Rough figures, taken from calculations and perturbed at random.

Estimated transition level ε(−2/0) measured from the VBM for the V_Zn–S_O complex in wurtzite ZnO (remark: S_O–v_Zn can rearrange into a lower defect) (approximate r²SCAN): 1.07 eV.
We report the approximate HSE06 transition level ε(0/+1) measured from the VBM for a F_O center in C-type Sc2O3 as 4.85 eV.
The table lists the approximate r²SCAN transition level ε(+1/+2) measured from the VBM for the Ta_Hf–F_O complex in ordered Hf0.5Zr0.5O2 (Pc, an ordered alloy) as about 4.3 eV.
For the transition level ε(−3/−1) measured from the VBM for the V_Si–P_Si complex in alpha-quartz SiO2 (P3221) (remark: P_Si–v_Si(-1) has rearranged away from the named sites; the host may rearrange around P_Si–v_Si(-1); P_Si–v_Si(-3) may not be converged), the approximate HSE06 value is 5.11 eV.
For a vacancy of O next to a vacancy of O in InGaZnO4 (P2/m, an ordered alloy) (remark: v_O–v_O(+4) may not be converged), the transition level ε(+2/+4) measured from the VBM expected from approximate HSE06 is about 1.64 eV.
For N on O's site next to interstitial Cu in monoclinic HfO2 (P21/c), approximate r²SCAN gives the transition level ε(0/+1) measured from the VBM as about 2.29 eV.
The transition level ε(+1/+2) measured from the VBM that approximate r²SCAN assigns to Zr on Al's site next to a vacancy of Al in wurtzite AlN (P63mc) is -0.2 eV.
[approximate r²SCAN] The transition level ε(−2/−1) measured from the VBM for the N_B–Mg_B complex in h-BN (remark: Mg_B–N_B(-2) has rearranged away from the named sites; some electrons of Mg_B–N_B(-2) may be the host's own; the host may rearrange around Mg_B–N_B(-2)) is 4.11 eV.
The approximate PBE0 result for the transition level ε(−2/−1) measured from the VBM of O on N's site next to Si on N's site in β-Si3N4 (P63/m) is about 4.48 eV.
